Surrogate-model predictions

Within ML-estimated r2SCAN+rVV10, bcc Na(111) grown on α-Al(111) is found to have a work of separation per unit area of 0.8 J/m^2.
tetragonal NbAs(001) grown on C15 YRh2(110) was studied in ML-estimated r2SCAN+rVV10, where its work of separation per unit area equals 4.2 J/m^2.
orthorhombic Y4C5(010) grown on scheelite CaWO4(112) was studied in ML-estimated r2SCAN+rVV10 (remark: this method failed a lab check: work of separation), where its work of separation per unit area equals 1.48 J/m^2.
cubic Nb3Sn(110) grown on cubic TiIr3(110) was studied in ML-estimated r2SCAN+rVV10, where its work of separation per unit area equals 6.12 J/m^2.